## C₁₅H₁₀O₆Zn (P2/c)
ML-r2SCAN+rVV10 results
hole eff. mass: 5.5 m₀

## K₂Cd(NH₂)₄ (P2₁/c)
ML-r2SCAN results
hole eff. mass: 4.0 m₀

## NaY₂InS₄ (R3̄m)
ML-HSE06 with spin-orbit coupling where it matters, averaged at 300 K results
HSE06 mean hole effective mass m_h*: 0.55 m₀

## AgAl₃As₂S₂ (P4̄m2)
ML-r2SCAN+rVV10 results
hole eff. mass: 1.02 m₀

## Sr₂CaMoN₄ (Pmc2₁)
ML-r2SCAN results
hole eff. mass: 2.92 m₀

## K2GeSe4 (P21/c)
ML-r2SCAN+rVV10 results
hole eff. mass: 3.04 m₀

## Be4BWN5 (P-6m2)
ML-r2SCAN results
hole eff. mass: 0.71 m₀

## CoC4O4·4H2O (C2/c)
ML-r2SCAN results
hole eff. mass: 8.1 m₀

## MnAl2I2Cl6 (C2/m)
ML-r2SCAN+U+rVV10 results
hole eff. mass: 6.6 m₀

## MgCrGeN₃ (P1̄)
ML-r2SCAN results
hole eff. mass: 2.52 m₀

## TlCaVS₄ (P2₁/m)
ML-r2SCAN+rVV10 results
hole eff. mass: 1.22 m₀

## C10H12MoO2Se4 (P-1)
ML-r2SCAN+rVV10 results
hole eff. mass: 4.3 m₀

## Tl₂NpO₄ (I4/mmm)
ML-r2SCAN results
hole eff. mass: 11.8 m₀

## Mg(OH)₂ (P2₁2₁2₁)
ML-r2SCAN results
hole eff. mass: 5.4 m₀

## Nb₂O₅ (P2₁2₁2₁)
ML-r2SCAN+U results
hole eff. mass: 5.5 m₀

## AgCu₃O₄ (P4₂/m)
ML-r2SCAN results
hole eff. mass: 2.64 m₀